Machine-learning estimates, not calculations

1. C (Fd-3m), complex of interstitial O and vanadium at a substitutional site: surrogate HSE06 hybrid DFT (remark: shallow levels aren't counted) double acceptor level (-1/-2) above Ev 4.98 eV
2. ZnO, complex of substitutional Nb on the Zn site and substitutional Mg on the Zn site: ML-HSE06 hybrid DFT E_bind ((Mg_Zn-Nb_Zn)⁺³ from Mg_Zn⁰ + Nb_Zn⁺³, energy released on pairing) 0 eV
3. diamond cubic Si (Fd-3m), O on Si's site next to interstitial Li: estimated HSE06 hybrid DFT E_bind (neutral defects, energy released on pairing) 1.4 eV
4. 4H-SiC, complex of interstitial F and substitutional Sn on the C site: ML-estimated HSE06 hybrid DFT E_bind ((Sn_C-Fᵢ)⁺² from Sn_C⁺¹ + Fᵢ⁺¹, energy released on pairing) 0.86 eV